1. InGa₂AlSe₆ (space group C2/c, No. 15): ML-DD-r2SCANH with spin-orbit coupling estimated band-gap energy 1.70 eV
2. ZnTe₀.₃₁₂₅Se₀.₆₈₇₅/Hg₀.₀₆₂₅Zn₀.₉₃₇₅S₀.₄₃₇₅Se₀.₃₇₅Te₀.₁₈₇₅ interface, (001) orientation, at the in-plane lattice constant of In₀.₂₅Al₀.₇₅As: ML-HSE06+SOC (remark: this method failed a lab check) VBM of ZnSe₀.₆₈₇₅Te₀.₃₁₂₅ relative to Hg₀.₀₆₂₅Zn₀.₉₃₇₅S₀.₄₃₇₅Se₀.₃₇₅Te₀.₁₈₇₅ 0.22 eV
3. Si₂YOsO₆ (space group Fm3̄m, No. 225): ML-r2SCAN and HSE06 high-frequency dielectric constant 3.97
4. Ti₇SnNb₈Mn₈O₄₈ (space group P1, No. 1): ML-r2SCANh E_form -2.76 eV per atom
5. IrZn2Sb (space group Pnma), (001) surface: ML-DFT-r2SCAN r2SCAN E_ad(OH) -0.42 eV
6. cubic Cu(111)/cubic Ge(111): ML-r2SCAN+rVV10 with HSE06 band edges (remark: this method failed a lab check) electron injection barrier 0.70 eV
7. TiVCrS₃O₃ (space group P3̄m1, No. 164): ML-r2SCAN+U E_form -1.83 eV per atom
8. TmRhSn (space group P6̄2m, No. 189), interstitial rhodium (Rhᵢ) diffusion, path: the easiest: ML-r2SCAN on a learned potential's paths migration energy 0.61 eV
9. 65.3In₂O₃-19.8GeO₂-14.9ZnO glass (mol%): ML-r2SCAN+rVV10 (remark: a learned potential made the glass) Young's modulus 104 GPa
10. Ba₂Al(001) surface (space group I4/mmm, No. 139): ML-r2SCAN+rVV10 electron work function 2.50 eV
11. SiSeS (space group C2/m, No. 12), gallium substitutional on silicon: ML-DFT-HSE06 (remark: further charges may be stable) (+/0) CTL above the VBM 0.27 eV
12. Ga₄BeTe₇(101̄2) surface (space group P3̄m1, No. 164): ML-DFT-r2SCAN surface energy σ 0.16 J/m^2
13. YZn2Ni2 (space group I4/mmm), (110) surface: ML-DFT-r2SCAN electron work function 3.91 eV
14. YSIrZn (space group P4/mmm, No. 123): ML-DFT-r2SCAN estimated band-gap energy 0.00 eV
15. Tb₇Hf₂Ti₁₄Ga (space group Im3̄m, No. 229): ML-DFT-r2SCAN bulk modulus B_0 70 GPa
16. Ta (space group P6₃/mmc, No. 194), S in dilute solid solution: ML-DFT-r2SCAN solution energy relative to the elemental solute -0.28 eV